Machine-learning estimates, not calculations

According to surrogate r2SCAN+rVV10, Ti2Se(110) on a Ni2Si(100) substrate has a work of separation of 3.83 J/m².
According to surrogate r2SCAN+rVV10, DyH2(111) on a TeO3(0001) substrate (remark: this method failed a lab check: work of separation) has a work of separation of 5.38 J/m².
At the surrogate r2SCAN+rVV10 level, Fddd InOF(101) on P4/nmm PrOCl(001) shows a work of separation of 0.64 J/m².
At the surrogate r2SCAN+rVV10 level, Ag(100) on a Ni3N(11-21) substrate shows a work of separation of 2.56 J/m².
At the surrogate r2SCAN+rVV10 level, Pd2Si(10−11) with a Mg(0001) overlayer (remark: this method has passed no lab check, and failed one on pairs that react) shows a work of separation of 2.37 J/m².
At the surrogate r2SCAN+rVV10 level, MoN(10−11) with a Sc(0001) overlayer (remark: this method has passed no lab check, and failed one on pairs that react) shows a work of separation of 4.11 J/m².
At the surrogate r2SCAN+rVV10 level, GeSb2Te4(0001) on a Hf2N2S(0001) substrate shows a work of separation of 0.31 J/m².
At the surrogate r2SCAN+rVV10 level, TiRe(100) on a Nb3B2(100) substrate shows a work of separation of 5.85 J/m².
At the surrogate r2SCAN+rVV10 level, HgIn(10-14) on a TaP(101) substrate shows a work of separation of 1.88 J/m².
At the surrogate r2SCAN+rVV10 level, Au(110) on a Ni2Ge(100) substrate shows a work of separation of 2.32 J/m².
According to surrogate r2SCAN+rVV10, Pd(111) on a TaSi2(0001) substrate has a work of separation of 5.06 J/m².
At the surrogate r2SCAN+rVV10 level, CaCO3(10−14) with a Co(0001) overlayer (remark: this method failed a lab check: a work of adhesion's change between two substrates) shows a work of separation of 0.72 J/m².
At the surrogate r2SCAN+rVV10 level, P63/m Nb3S4(10-10) on R-3m AgScO2(01-12) (remark: this method failed a lab check: work of separation) shows a work of separation of 1.31 J/m².
At the surrogate r2SCAN+rVV10 level, Nb2GaC(0001) on an AuSn(0001) substrate shows a work of separation of 3.45 J/m².
At the surrogate r2SCAN+rVV10 level, MgAu(110) on a Zr2InN(0001) substrate shows a work of separation of 2.92 J/m².
According to surrogate r2SCAN+rVV10, AgMg(110) on ZnAl2O4(001) (spinel structure) (remark: this method failed a lab check: a work of adhesion's change between two substrates) has a work of separation of 1.35 J/m².